Neural-network predictions for materials that may not exist (not calculations).

We ran ML-r²SCAN+rVV10 with HSE06 band edges on the TiO2(110) [P42/mnm]/AlGaN2(010) [wurtzite (10-10)] heterointerface and found that its valence band discontinuity ΔE_v (positive if higher in TiO2) is -1.0 eV.

We ran ML-r²SCAN+rVV10 with HSE06 band edges on Fm-3m CaF2(110) on R-3m NaYS2(10-14), fit 2 and found that its valence band discontinuity ΔE_v (positive if higher in CaF2) is -4.6 eV.

When the ErNiSb(100)/Ca4P2O(110) heterointerface, coincidence cell 2 is calculated with ML-r²SCAN+rVV10 with HSE06 band edges (remark: 4f levels left out), the valence band discontinuity ΔE_v (positive if higher in ErNiSb) is 1.0 eV.

We ran ML-r²SCAN+rVV10 with HSE06 band edges on the NiO(100)/InP(110) heterointerface and found that its valence band discontinuity ΔE_v (positive if higher in NiO) is -0.5 eV.

We ran ML-r²SCAN+rVV10 with HSE06 band edges on the NaCl(100)/MoSe2(0001) heterointerface, coincidence cell 2 and found that its valence band discontinuity ΔE_v (positive if higher in NaCl) is -2.3 eV.

We ran ML-r²SCAN+rVV10 with HSE06 band edges on P-3m1 SnSe2(0001) on R-3m KBiS2(10-11) and found that its valence band discontinuity ΔE_v (positive if higher in SnSe2) is -0.7 eV.

When the BaS3(001)/TbN(100) heterointerface is calculated with ML-r²SCAN+rVV10 with HSE06 band edges (remark: 4f levels left out), the valence band discontinuity ΔE_v (positive if higher in BaS3) is -1.7 eV.

We ran ML-r²SCAN+rVV10 with HSE06 band edges on the RbI(100)/hexagonal CuAlO2(11-20) heterointerface and found that its valence band discontinuity ΔE_v (positive if higher in RbI) is -0.9 eV.

When Fm-3m PbS(100) on Fdd2 Sr3P4(010) is calculated with ML-r²SCAN+rVV10 with HSE06 band edges, the valence band discontinuity ΔE_v (positive if higher in PbS) is 0.1 eV.

We ran ML-r²SCAN+rVV10 with HSE06 band edges on the hexagonal MoS2(0001)/Te3SeO8(001) heterointerface and found that its valence band discontinuity ΔE_v (positive if higher in MoS2) is 1.2 eV.

When the AgCoO2(0001)/SrMg2Bi2(0001) heterointerface is calculated with ML-r²SCAN+rVV10 with HSE06 band edges, the valence band discontinuity ΔE_v (positive if higher in AgCoO2) is -1.5 eV.

We ran ML-r²SCAN+rVV10 with HSE06 band edges on the PbF2(110)/GaF3(10-14) heterointerface and found that its valence band discontinuity ΔE_v (positive if higher in PbF2) is 3.3 eV.

We ran ML-r²SCAN+rVV10 with HSE06 band edges on C2/m As2Te3(100) on P63/mmc BaAgSb(0001) and found that its valence band discontinuity ΔE_v (positive if higher in As2Te3) is -1.0 eV.

When P4/nmm BiOI(001) on Fd-3m C(100) is calculated with ML-r²SCAN+rVV10 with HSE06 band edges, the valence band discontinuity ΔE_v (positive if higher in BiOI) is -0.4 eV.

When the Ba2CaWO6(001)/InP(100) heterointerface, coincidence cell 2 is calculated with ML-r²SCAN+rVV10 with HSE06 band edges, the valence band discontinuity ΔE_v (positive if higher in Ba2CaWO6) is -2.3 eV.

When Fm-3m Li3Sb(100) on I4/mmm Ca4As2O(001) is calculated with ML-r²SCAN+rVV10 with HSE06 band edges, the valence band discontinuity ΔE_v (positive if higher in Li3Sb) is 1.4 eV.

When the AlInP2(001) [zincblende (100)]/PbZrO3(100) heterointerface is calculated with ML-r²SCAN+rVV10 with HSE06 band edges, the valence band discontinuity ΔE_v (positive if higher in AlInP2) is 0.7 eV.

We ran ML-r²SCAN+rVV10 with HSE06 band edges on the ScNbO4(110)/HfSiO4(101) heterointerface and found that its valence band discontinuity ΔE_v (positive if higher in ScNbO4) is -0.2 eV.

When the ScPdSb(110)/AgGaO2(110) [I-42d] heterointerface is calculated with ML-r²SCAN+rVV10 with HSE06 band edges, the valence band discontinuity ΔE_v (positive if higher in ScPdSb) is 1.8 eV.

When the InN(11-20)/BP(111)A heterointerface, coincidence cell 2 is calculated with ML-r²SCAN+rVV10 with HSE06 band edges, the valence band discontinuity ΔE_v (positive if higher in InN) is -0.8 eV.

When the TiCoSb(110)/CuGaS2(101) heterointerface is calculated with ML-r²SCAN+rVV10 with HSE06 band edges, the valence band discontinuity ΔE_v (positive if higher in TiCoSb) is 0.3 eV.

When the YFeO3(001)/cubic C(111) heterointerface is calculated with ML-r²SCAN+rVV10 with HSE06 band edges, the valence band discontinuity ΔE_v (positive if higher in YFeO3) is -1.2 eV.

When the TiO2(101) [I41/amd]/MoSe2(0001) heterointerface is calculated with ML-r²SCAN+rVV10 with HSE06 band edges, the valence band discontinuity ΔE_v (positive if higher in TiO2) is -3.0 eV.

We ran ML-r²SCAN+rVV10 with HSE06 band edges on the Ca2Si(100)/Ba3GeO(010) heterointerface and found that its valence band discontinuity ΔE_v (positive if higher in Ca2Si) is 0.0 eV.

We ran ML-r²SCAN+rVV10 with HSE06 band edges on the P2O5(100)/trigonal La2O3(0001) heterointerface and found that its valence band discontinuity ΔE_v (positive if higher in P2O5) is -4.6 eV.

When the ZnGa2O4(110)/TiO2(100) [P42/mnm] heterointerface is calculated with ML-r²SCAN+rVV10 with HSE06 band edges, the valence band discontinuity ΔE_v (positive if higher in ZnGa2O4) is -0.3 eV.

When F-43m ZnS(110) on Pnma Sb2S3(100) is calculated with ML-r²SCAN+rVV10 with HSE06 band edges, the valence band discontinuity ΔE_v (positive if higher in ZnS) is -0.3 eV.

We ran ML-r²SCAN+rVV10 with HSE06 band edges on the KF(100)/CuInS2(103) heterointerface and found that its valence band discontinuity ΔE_v (positive if higher in KF) is -3.5 eV.

When the RuSe2(100)/cubic CdSe(100) heterointerface is calculated with ML-r²SCAN+rVV10 with HSE06 band edges, the valence band discontinuity ΔE_v (positive if higher in RuSe2) is 0.2 eV.

When the BaCO3(100)/AlGaN2(010) [wurtzite (10-10)] heterointerface, coincidence cell 2 is calculated with ML-r²SCAN+rVV10 with HSE06 band edges, the valence band discontinuity ΔE_v (positive if higher in BaCO3) is -1.3 eV.

We ran ML-r²SCAN+rVV10 with HSE06 band edges on the NaI(100)/SiS2(010) heterointerface and found that its valence band discontinuity ΔE_v (positive if higher in NaI) is 1.0 eV.

We ran ML-r²SCAN+rVV10 with HSE06 band edges on Fm-3m Li2Te(111) on P-3m1 AgScSe2(10-10) and found that its valence band discontinuity ΔE_v (positive if higher in Li2Te) is -0.1 eV.